Estimates, from a fitted model

# ML-estimated bulk modulus B [GPa]; ML-estimated room-temperature thermal conductivity [W/(m K)]
YbMoN4 | 157 11.0
ZnGa2C4N4 (P6_222) | 32.6 3.20
TaSiBiO6 | 102 2.09
NiGa2Br8 | 12.8 0.90
Zr0.1Hf0.9O2 | 193 4.99
MnEr3C | 81 2.32
HoIn7Pt2 | 82 27.6
Ga4In2O9 | 182 10.5
Mn3Ga3N | 105 4.62
CsSr3NdS5 | 46.4 1.79
YCdTeBr3 | 24.4 0.85
Ho2ZnTe4 | 41.1 1.19
BiCO3F (P-62c) | 65 1.04
FeHS2 (Pnma) | 37.9 6.7
CdPr2S4 | 70 1.59
YNi2CO2 | 159 13.1
TeH | 10.8 2.97
chromium dinitride | 332 56
Cd0.5Zn0.5GeAs2 | 69 4.74
LiAl0.995Cr0.005SiO4 | 88 5.3
LiMnAl (P-62m) | 56 11.9
Tm0.15Sc0.85Si6 (Pm-3m) | 95 19.7
Zr0.97Ti0.03C0.99 | 222 31.4
Yb2CrN3 | 176 6.1
Ru0.8Au0.2 | 270 57
Al0.68Sb0.12Co6.32W0.88 | 209 15.1
Au0.22Pd0.78Te2 | 63 12.9
BPt2 (I4/mcm) | 254 35.7
LaFe4Bi0.72Sb11.28 | 90 1.61
Li2SnBr6 | 15.9 0.99
EuGe2Se3 | 39.8 1.22
Gd3B3SeO11 | 130 2.64